Machine-learning estimates, not calculations

1. TaN(11-20) (P-62m) on trigonal Sb2Te(0001): ML-predicted r²SCAN+rVV10 ideal work of separation (W_sep) 0.43 J/m2
2. cubic VIr3(100) on orthorhombic BaSiN2(010): ML-predicted r²SCAN+rVV10 (remark: this method failed a lab check: work of separation) ideal work of separation (W_sep) 0.88 J/m2
3. Pnma Ni2Ge(100) on P41212 TeO2(101): ML-predicted r²SCAN+rVV10 (remark: this method failed a lab check: work of separation) ideal work of separation (W_sep) 0.82 J/m2
4. tetragonal Pd4S(001) on cubic KHgF3(100): ML-predicted r²SCAN+rVV10 (remark: this method failed a lab check: work of separation) ideal work of separation (W_sep) 1.94 J/m2
5. tetragonal Bi2O2Se(112) on orthorhombic InPO4(010): ML-predicted r²SCAN+rVV10 ideal work of separation (W_sep) 1.27 J/m2
6. Rh(111)/anti-CdI2-structured Nb2C(0001) interface: ML-predicted r²SCAN+rVV10 (remark: this method has passed no lab check, and failed one on pairs that react) separation work 6.01 J/m2
7. tetragonal WSi2(001) on cubic ScB12(100): ML-predicted r²SCAN+rVV10 ideal work of separation (W_sep) 3.29 J/m2
8. Pm-3m FeRh(110) on F-43m VFeSb(100): ML-predicted r²SCAN+rVV10 (remark: this method failed a lab check: work of separation) ideal work of separation (W_sep) 3.08 J/m2
9. orthorhombic HfGe2(021) on cubic InAs(110): ML-predicted r²SCAN+rVV10 (remark: this method failed a lab check: work of separation) ideal work of separation (W_sep) 0.88 J/m2
10. tetragonal CuAl2(101) on hexagonal Mg(10-11): ML-predicted r²SCAN+rVV10 ideal work of separation (W_sep) 1.79 J/m2
11. tetragonal CuAlS2(110) on monoclinic Lu2WO6(001): ML-predicted r²SCAN+rVV10 ideal work of separation (W_sep) 1.59 J/m2
12. cubic YB12(100) on tetragonal Pd4S(001): ML-predicted r²SCAN+rVV10 ideal work of separation (W_sep) 3.94 J/m2
13. Fm-3m Ir(110) on Pm-3m TbMg(100): ML-predicted r²SCAN+rVV10 ideal work of separation (W_sep) 5.02 J/m2
14. monoclinic NbSb2(10-1) on tetragonal SnO2(101): ML-predicted r²SCAN+rVV10 (remark: this method failed a lab check: work of separation) ideal work of separation (W_sep) 1.27 J/m2
15. cubic ZnSe(111)B on tetragonal Th2N2Te(101): ML-predicted r²SCAN+rVV10 ideal work of separation (W_sep) 1.29 J/m2
16. rhombohedral PtCoO2(0001) on hexagonal WS2(0001): ML-predicted r²SCAN+rVV10 (remark: this method failed a lab check: work of separation) ideal work of separation (W_sep) 2.18 J/m2